Q: What does ML-r2SCAN+rVV10 give for In(101) on Pd-ended PdCoO2(0001) (delafossite structure)?
A: The film–substrate separation is 2.1 Å.